Approximate values from a learned model for known or invented materials (not simulated directly).

Calculations on Fr4LaGe2F15 (space group I4/m, #87) with ML-r2SCAN shifted to the HSE06 gap yield a refractive index at 589 nm (across c) of 1.5. Calculations on MnHf3O8 (space group P63mc, #186) with ML-r2SCAN+U shifted to the HSE06 gap yield a refractive index at 589 nm (across c) of 2.3. With ML-r2SCAN+rVV10 shifted to the HSE06 gap, we obtain for Mg2CuTe6Cl2O18F4 (space group P-3, #147) a refractive index at 589 nm (across c) of 1.9. With ML-r2SCAN shifted to the HSE06 gap, we obtain for La3CoAlS7 (space group P63, #173) a refractive index at 589 nm (across c) of 2.5. Calculations on TiF4 (space group I4/mmm, #139) with ML-r2SCAN+rVV10 shifted to the HSE06 gap yield a refractive index at 589 nm (across c) of 1.7. With ML-r2SCAN shifted to the HSE06 gap + SOC, we obtain for LaBiSe3 (space group R3m, #160) a refractive index at 589 nm (across c) of 3.9. With ML-r2SCAN shifted to the HSE06 gap, we obtain for Be2In2O5 (space group P63/mmc, #194) a refractive index at 589 nm (across c) of 1.9. With ML-r2SCAN shifted to the HSE06 gap, we obtain for K2Sn(SeO4)2 (space group I4/mmm, #139) a refractive index at 589 nm (across c) of 1.8.